C4H6PtS6 in P21/c by ML-DD-r2SCANH with spin-orbit coupling → excess of the least direct gap over the band gap by DD-r2SCANH 0.05 eV
UCuSr2S5 in Cmc21, No. 36 by ML-DD-r2SCANH with spin-orbit coupling → excess of the least direct gap over the band gap by DD-r2SCANH 0.06 eV
K2Te3O7 in P-1, No. 2 by ML-DD-r2SCANH with spin-orbit coupling → excess of the least direct gap over the band gap by DD-r2SCANH 0.05 eV
Hg4ZnBeY2Te9 in I-4, No. 82 by ML-DD-r2SCANH with spin-orbit coupling → excess of the least direct gap over the band gap by DD-r2SCANH 0.00 eV
ScP6H4C3N15 in R3m, No. 160 by ML-DD-r2SCANH with spin-orbit coupling → excess of the least direct gap over the band gap by DD-r2SCANH 0.06 eV
Ge2SbIr2Br4O6F5 in P21/c, No. 14 by ML-DD-r2SCANH with spin-orbit coupling → excess of the least direct gap over the band gap by DD-r2SCANH 0.02 eV
CoMnLiHS3 in P-1, No. 2 by ML-DD-r2SCANH with spin-orbit coupling → excess of the least direct gap over the band gap by DD-r2SCANH 0.09 eV
CdZn3VP2ClO11 in P2/m, No. 10 by ML-DD-r2SCANH with spin-orbit coupling → excess of the least direct gap over the band gap by DD-r2SCANH 0.02 eV
Dy2YAs3O12 in Cm by ML-DD-r2SCANH with spin-orbit coupling (remark: 4f levels left out) → excess of the least direct gap over the band gap by DD-r2SCANH 0.01 eV
CsKMo3O10 in R3m by ML-DD-r2SCANH with spin-orbit coupling → excess of the least direct gap over the band gap by DD-r2SCANH 0.02 eV
palladium(IV) oxide in P-3m1, No. 164 by ML-DD-r2SCANH with spin-orbit coupling → excess of the least direct gap over the band gap by DD-r2SCANH 0.52 eV
magnesium carbodiimide in R-3m, No. 166 by ML-DD-r2SCANH with spin-orbit coupling → excess of the least direct gap over the band gap by DD-r2SCANH 0.85 eV
beryllium selenide in P3221, No. 154 by ML-DD-r2SCANH with spin-orbit coupling → excess of the least direct gap over the band gap by DD-r2SCANH 0.58 eV
double perovskite strontium yttrium tantalate by ML-DD-r2SCANH with spin-orbit coupling → excess of the least direct gap over the band gap by DD-r2SCANH 0.03 eV
YVO4 in I41/a by ML-DD-r2SCANH with spin-orbit coupling → excess of the least direct gap over the band gap by DD-r2SCANH 0.01 eV
V4CaSe8 in F-43m, No. 216 by ML-DD-r2SCANH with spin-orbit coupling → excess of the least direct gap over the band gap by DD-r2SCANH 0.07 eV
ordered Ra3CaTe2Se1.5S0.5 in R3m, No. 160 by ML-DD-r2SCANH with spin-orbit coupling → excess of the least direct gap over the band gap by DD-r2SCANH 0.10 eV
ordered ScSBr0.5Cl0.5 in Fm-3m, No. 225 by ML-DD-r2SCANH with spin-orbit coupling → excess of the least direct gap over the band gap by DD-r2SCANH 0.01 eV
SnFeGaZrF12 in P-1, No. 2 by ML-DD-r2SCANH with spin-orbit coupling → excess of the least direct gap over the band gap by DD-r2SCANH 0.02 eV
BaPS2F in P21, No. 4 by ML-DD-r2SCANH with spin-orbit coupling → excess of the least direct gap over the band gap by DD-r2SCANH 0.04 eV
GaAl3ZrGe3O14 in C2/c, No. 15 by ML-DD-r2SCANH with spin-orbit coupling → excess of the least direct gap over the band gap by DD-r2SCANH 0.02 eV
AlSr3As3 in Cmce, No. 64 by ML-DD-r2SCANH with spin-orbit coupling → excess of the least direct gap over the band gap by DD-r2SCANH 0.01 eV
lanarkite (Pb2SO5) by ML-DD-r2SCANH with spin-orbit coupling → excess of the least direct gap over the band gap by DD-r2SCANH 0.22 eV
Zn19Mg7Cu2S27 in Imm2, No. 44 by ML-DD-r2SCANH with spin-orbit coupling → excess of the least direct gap over the band gap by DD-r2SCANH 0.00 eV